Output of a DFT surrogate for known or invented materials.

* HfTa4Al in P-3m1: ML-r2SCAN+D4 estimated E<sub>gap</sub> 0.00 eV
* AuIrBa<sub>2</sub>N in P4/mmm, tetragonal: ML-r2SCAN estimated E<sub>gap</sub> 0.00 eV
* Y3In3AgHf2 in P-62m: ML-r2SCAN estimated E<sub>gap</sub> 0.00 eV
* PdNi<sub>2</sub>V<sub>2</sub> in P4/mbm, tetragonal: ML-r2SCAN estimated E<sub>gap</sub> 0.00 eV
* RhRuNi<sub>2</sub> in Cm, monoclinic: ML-r2SCAN estimated E<sub>gap</sub> 0.00 eV
* Al<sub>2</sub>In<sub>2</sub>MnTa<sub>3</sub>Si<sub>4</sub> in I4<sub>1</sub>/a, tetragonal: ML-r2SCAN estimated E<sub>gap</sub> 0.00 eV
* Hf2NbZn2 in C2/m: ML-r2SCAN estimated E<sub>gap</sub> 0.00 eV
* Ba15Rh3O19 in Pmmm: ML-r2SCAN estimated E<sub>gap</sub> 0.00 eV
* InPd<sub>2</sub>Mg<sub>2</sub> in R-3m, rhombohedral: ML-PBEsol estimated E<sub>gap</sub> 0.00 eV
* NiMgLi<sub>3</sub>O<sub>2</sub>F<sub>3</sub> in P4/nmm, tetragonal: ML-r2SCAN estimated E<sub>gap</sub> 2.22 eV
* Ga<sub>4</sub>InMg<sub>2</sub> in I4/mmm, tetragonal: ML-r2SCAN estimated E<sub>gap</sub> 0.00 eV
* CaRuF6 in P312: ML-r2SCAN+U estimated E<sub>gap</sub> 0.93 eV